Compound & Space group & Theory & Result \\
\hline
Cu5 Si1 & Cmmm & ML-r²SCAN & ρ × λ (best axis) 7.3 ×10⁻¹⁶ Ω m² \\
MgCr3 & Pm-3m & ML-r²SCAN & root mean square (RMS) electron velocity on the Fermi surface 3.26 ×10⁵ m/s \\
Ba3 Bi6 Se13 Sr1 & P2_1/m & ML-r2SCAN with spin–orbit coupling & r²SCAN energy gap with spin-orbit interaction 0.45 eV \\
Au4 Lu5 Mg1 & P4/mmm & ML-r²SCAN & root mean square (RMS) electron velocity on the Fermi surface 5.90 ×10⁵ m/s \\